Estimated by a model fitted to DFT

According to estimated r2SCAN+rVV10, NbRh3(110) (Pm-3m) deposited on LaRh2(111) (Fd-3m) has a work of separation of 3.3 J/m².
At the estimated r2SCAN+rVV10 level, Pnnm Bi2O2S(021) on R-3m KLaTe2(0001) shows a work of separation of 0.36 J/m².
At the estimated r2SCAN+rVV10 level, GeSb2Te4(0001) (R-3m) deposited on GaSe(0001) (P-6m2) shows a work of separation of 0.21 J/m².
At the estimated r2SCAN+rVV10 level, C2/c CaGa4O7(100) on I-4 InPS4(100) shows a work of separation of 0.94 J/m².
At the estimated r2SCAN+rVV10 level, Al(001) on Mo-ended Mo3Si(110) (A15 structure) (remark: this method has passed no lab check, and failed one on pairs that react) shows a work of separation of 4.43 J/m².
According to estimated r2SCAN+rVV10, CoAl(110) on top of C49-structured TiSi2(111) (remark: this method has passed no lab check, and failed one on pairs that react) has a work of separation of 3.12 J/m².
According to estimated r2SCAN+rVV10, Fm-3m NaCl(100) on P63/mmc Al5C3N(0001) has a work of separation of 0.33 J/m².
According to estimated r2SCAN+rVV10, Bi(01-12) (R-3m) deposited on RbPrSe2(10-14) (R-3m) (remark: this method failed a lab check: work of separation) has a work of separation of 0.48 J/m².
According to estimated r2SCAN+rVV10, Pnma Ni3B(011) on Cmcm ZrSi2(010) has a work of separation of 4.5 J/m².
According to estimated r2SCAN+rVV10, TaNi2(112) (I4/mmm) deposited on KZnF3(100) (Pm-3m) (remark: this method failed a lab check: work of separation) has a work of separation of 2.25 J/m².
According to estimated r2SCAN+rVV10, ZrGeO4(001) (I41/a) deposited on Y2Ti2O7(110) (Fd-3m) has a work of separation of 0.88 J/m².
At the estimated r2SCAN+rVV10 level, BaSiO3(001) (P212121) deposited on CuBS2(101) (I-42d) shows a work of separation of 0.89 J/m².
At the estimated r2SCAN+rVV10 level, TbMg(100) (Pm-3m) deposited on ZrGe2(021) (Cmcm) shows a work of separation of 2.67 J/m².
At the estimated r2SCAN+rVV10 level, LaRu2(111) (Fd-3m) deposited on Mg2PN3(100) (Cmc21) (remark: this method failed a lab check: work of separation) shows a work of separation of 1.62 J/m².
According to estimated r2SCAN+rVV10, Cmcm CaTi2O4(021) on Im-3m Li(110) has a work of separation of 2.15 J/m².
At the estimated r2SCAN+rVV10 level, P63/mmc Pt2B(0001) on Immm V3B4(001) shows a work of separation of 4.5 J/m².
According to estimated r2SCAN+rVV10, WC(11-20) (P-6m2) deposited on AuSn(0001) (P63/mmc) has a work of separation of 2.79 J/m².
At the estimated r2SCAN+rVV10 level, ZnSnF6(01-12) (R-3) deposited on V2Se9(110) (C2/c) shows a work of separation of 0.23 J/m².
According to estimated r2SCAN+rVV10, YGa2(11-20) (P6/mmm) deposited on Tl(10-11) (P63/mmc) has a work of separation of 1.33 J/m².
At the estimated r2SCAN+rVV10 level, CuPd(110) on top of MoO3(100) (remark: this method failed a lab check: a work of adhesion's change between two substrates) shows a work of separation of 0.9 J/m².
According to estimated r2SCAN+rVV10, KI(100) (Fm-3m) deposited on CsH(100) (Fm-3m) has a work of separation of 0.17 J/m².
According to estimated r2SCAN+rVV10, Fm-3m PbSe(111) on P-6m2 GaSe(0001) has a work of separation of 0.21 J/m².
At the estimated r2SCAN+rVV10 level, Im-3m Na(110) on Pm-3n Mo3Ge(100) shows a work of separation of 1.61 J/m².
According to estimated r2SCAN+rVV10, NbPd3(112) (I4/mmm) deposited on Hf(10-11) (P63/mmc) has a work of separation of 4.26 J/m².
At the estimated r2SCAN+rVV10 level, P4/mmm NbIr(110) on I4/mmm TiH2(112) shows a work of separation of 3.34 J/m².
According to estimated r2SCAN+rVV10, ZrIr3(111) (Pm-3m) deposited on Bi2Te3(0001) (R-3m) (remark: this method failed a lab check: work of separation) has a work of separation of 1.74 J/m².
According to estimated r2SCAN+rVV10, Rh(110) (Fm-3m) deposited on CuS2(100) (Pa-3) has a work of separation of 2.83 J/m².
According to estimated r2SCAN+rVV10, Be(10-10) (P63/mmc) deposited on Pd4S(001) (P-421c) has a work of separation of 4.44 J/m².
At the estimated r2SCAN+rVV10 level, ZnGa2Te4(100) (I-4) deposited on LaP(100) (Fm-3m) shows a work of separation of 0.56 J/m².
According to estimated r2SCAN+rVV10, LaTe(100) (Fm-3m) deposited on Co(0001) (P63/mmc) has a work of separation of 1.99 J/m².
According to estimated r2SCAN+rVV10, Cmcm BaPd(010) on I41md NbAs(101) has a work of separation of 1.67 J/m².
At the estimated r2SCAN+rVV10 level, TiSe(10-10) (P63/mmc) deposited on Cu3Sn(001) (Pmmn) shows a work of separation of 0.96 J/m².